Machine-learning estimates for real and hypothetical materials:

We ran ML-DFT-r2SCAN on La6CdGe2S14 (No. 143) and found that its hydrostatic pressure coefficient of the energy gap is -18 meV/GPa. We ran ML-DFT-r2SCAN on Mg6AlZn42In8Au7 (No. 187) and found that its interband ε2 at 5 eV is 2.23. We ran ML-DFT-r2SCAN on the Mg-Ir-Mn compound Mg4Ir2Mn3 (No. 12) and found that its R_min at the reflectivity dip is 48.8 %. When ordered Ca0.5Sr0.5Pt2 (No. 216) is calculated with ML-DFT-r2SCAN, the mean interband ε″ (800–2500 nm) is 29.3. When glassy Ge27Y39S34 is calculated with ML-r2SCAN+rVV10 (remark: a learned potential made the glass), the average coordination number is 6.6. When AgBiSeS (No. 9) is calculated with ML-r2SCAN+rVV10 and r2SCAN, the largest longitudinal component of the piezoelectric stress tensor in any direction is 1.64 C m⁻². We ran ML-DFT-r2SCAN on Al3BFe (No. 160) and found that its cohesive energy of the solid is 4.40 eV/atom. When C6H8AuN3 (No. 12) is calculated with ML-r2SCAN+rVV10, the density of states effective mass of holes is 1.64 m₀. We ran ML-r2SCAN+rVV10 on copper indium telluride (Cu3InTe4) (No. 115) (remark: probably metallic, and in good metals electrons carry most of the heat) and found that its minimum lattice thermal conductivity κ_min is 0.409 W/mK. We ran ML-r2SCAN+rVV10 on MoO2(010) (P21/c) deposited on Bi2Sn2O7(110) (Fd-3m) and found that its shortest nearest-neighbour distance across the interface is 1.84 Å. We ran ML-DFT-r2SCAN on manganese molybdenum oxide (MnMo2O8) (No. 13) (at 300 K) and found that its phonon thermal conductivity is 8.4 W/mK. When NaNiIn2(PO4)3 (No. 15) is calculated with ML-r2SCAN+SOC, the valence-band spin splitting is 0.00 meV.